These calculated values have been blurred a little, so none is exact.

The table lists the approximate r2SCAN+rVV10 with HSE06 band edges conduction band lineup (PtSTe measured from WSi₂N₄) for a vertical PtSTe/WSi₂N₄ heterostructure of monolayers as -1.09 eV.
Within the approximate r2SCAN (VASP) approximation, the E_seg per defect for the Σ11(113) Co GB in a 2-fold simulation cell with solute N inserted into interstitial void 1 takes the value about -0.40 eV.
The approximate dielectric-dependent hybrid with spin–orbit coupling data give the valence band lineup (β-Al₁.₅In₀.₂₅Ga₀.₂₅O₃ measured from β-Al₀.₅Ga₁.₅O₃) for the β-Al₁.₅In₀.₂₅Ga₀.₂₅O₃/β-(Al₀.₂₅Ga₀.₇₅)₂O₃ interface, (2̄01) orientation, at the in-plane lattice constant of β-Al₀.₅Ga₁.₅O₃ (remark: this method failed a lab check: barrier for holes) as 0.1 eV.
The predicted metastable (4+/3+) charge transition level below the CBM for the Vac_O–Vac_O complex in low quartz (SiO₂) (remark: v_O–v_O(+4) may not be converged), using approximate HSE06, is 4.9 eV.
The predicted solute energy within Al₀.₅Ga₀.₅As referenced to that within GaAs for Cu_i at the Al₀.₅Ga₀.₅As/GaAs(001) heterointerface (1.56×10¹⁴ atoms/cm²), using approximate r2SCAN, is -0.26 eV.
Method: approximate HSE06 with spin–orbit coupling; property: conduction band lineup (In₀.₅₆₂₅Al₀.₄₃₇₅As measured from Al₀.₄₃₇₅Ga₀.₅₆₂₅Sb); structure: the AlGaSb (Al fraction 0.4375)/InAlAs (In fraction 0.5625) interface, (001) orientation, at the in-plane lattice constant of InAs; value: about -0.66 eV.
In the case of As for Si in plane 4 (site 1, with 1 Ge and 3 Si as neighbours) at a contact of amorphous Ti0.50(Si,Ge)0.50 on Si0.5Ge0.5, sample 2, the E_seg (bulk → site) from approximate HSE06 with spin–orbit coupling is about -0.6 eV.
The short answer is that the approximate HSE06 with spin–orbit coupling E_seg (bulk → site) for a-Co₀.₅₀Si₀.₅₀/Si contact sample 4 with B at interstitial site 1 of the amorphous film (2-fold coordinated by cobalt) is 0.13 eV.
The short answer is that the approximate r2SCAN with hybrid band edges conduction band lineup (Al₀.₇Ta₀.₃O₁.₈ measured from MoTe₂) for a film of a-Al₀.₇Ta₀.₃O₁.₈ on 1L MoTe₂ (remark: a learned potential made the glass; this method failed its lab check) is 0.89 eV.
According to approximate r2SCAN, the (3−/4−) charge transition level above the VBM for the La_Hf–Ta_Hf complex in o-HfO₂ (#29) (remark: some electrons of La_Hf–Ta_Hf(-4) may be the host's own; La_Hf–Ta_Hf(-4) may not be converged) equals 3.99 eV.
With approximate r2SCAN, the dopant energy at the interface relative to that in bulk Si₀.₂₅Ge₀.₇₅ for interstitial hydrogen at the interface of germanium grown on (001)-oriented Si₀.₂₅Ge₀.₇₅ (1.59×10¹⁴ atoms/cm²) (remark: the alloy is an ordered stand-in) is 0.06 eV.
For the CdSSe (Se fraction 0.5)/Hg₀.₃₁₂₅Cd₀.₆₈₇₅S₀.₆₂₅Se₀.₃₇₅ interface, (001) orientation, at the in-plane lattice constant of GaSb, the conduction band lineup (Hg₀.₃₁₂₅Cd₀.₆₈₇₅S₀.₆₂₅Se₀.₃₇₅ measured from CdS₀.₅Se₀.₅) expected from approximate HSE06 with spin–orbit coupling is -0.48 eV.
Within approximate r2SCAN+rVV10 with HSE06 band edges, the valence band lineup (HfSe₂ measured from Mo₀.₇₅W₀.₂₅Te₂) for a vertical Mo₀.₇₅W₀.₂₅Te₂/HfSe₂ heterostructure of monolayers (remark: this method failed a lab check: barrier for holes) comes to about -0.63 eV.
Based on approximate r2SCAN, the monovacancy formation energy for vacancy-assisted diffusion of substitutional platinum on copper sites in fcc Cu (#225) is estimated at 1.5 eV.
In the approximate HSE06 description of vacancy-assisted diffusion of substitutional phosphorus on silicon sites in 3C-SiC (#216, 1+ charge state) (remark: In r2SCAN the search met a form with two or more host atoms on other elements' sites, 3.4 eV under the path's top; The program warned of excitonic_instability at the lowest form or on the highest hop, so an electronic state may not be the lowest; At the highest saddle the closed shell isn't the lowest electronic state; If the spin changes on the way, to 2 unpaired electrons, the barrier in r2SCAN could be as low as 5.68 eV; If the spin changes on the way, to 2 unpaired electrons, the barrier in HSE06 could be as low as 6.40 eV), the ΔE_m for 3D migration is 7.26 eV.
